## bilayer of TaFe2Te2
ML-r²SCAN+rVV10 results
remark: this method failed a lab check
work of separation: 0.370 J/m²

## bilayer of AgBiP2Se6
ML-r²SCAN+rVV10 results
remark: this method failed a lab check
work of separation: 0.262 J/m²

## bilayer ZrSiTe4
ML-r²SCAN+rVV10 results
remark: this method failed a lab check
work of separation: 0.338 J/m²

## bilayer of TaTcTe4
ML-r²SCAN+rVV10 results
remark: this method failed a lab check
work of separation: 0.346 J/m²

## bilayer ZnAl2S4
ML-r²SCAN+rVV10 results
remark: this method failed a lab check
work of separation: 0.449 J/m²

## bilayer of TaCoTe4
ML-r²SCAN+rVV10 results
remark: this method failed a lab check
work of separation: 0.357 J/m²

## bilayer of PdNiS4
ML-r²SCAN+rVV10 results
remark: this method failed a lab check
work of separation: 0.503 J/m²

## bilayer of SnAsS3
ML-r²SCAN+rVV10 results
remark: this method failed a lab check
work of separation: 0.294 J/m²

## 1T-Nb2CSe2 bilayer
ML-r²SCAN+rVV10 results
remark: this method failed a lab check
work of separation: 0.388 J/m²

## bilayer of SnBi2Te4
ML-r²SCAN+rVV10 results
remark: this method failed a lab check
work of separation: 0.310 J/m²

## bilayer of MgSc2Se4
ML-r²SCAN+rVV10 results
remark: this method failed a lab check
work of separation: 0.296 J/m²

## bilayer of ScPSe4
ML-r²SCAN+rVV10 results
remark: this method failed a lab check
work of separation: 0.249 J/m²